Surrogate-model predictions

TiN(100) (Fm-3m) covered by TiSb₂(110) (I4/mcm)
functional: surrogate r²SCAN+rVV10
work per unit area to separate the interface into two free surfaces: 1.2 J m-2

Ta₂C(0001) (P-3m1) covered by NbPd₃(001) (I4/mmm)
functional: surrogate r²SCAN+rVV10
work per unit area to separate the interface into two free surfaces: 5.5 J m-2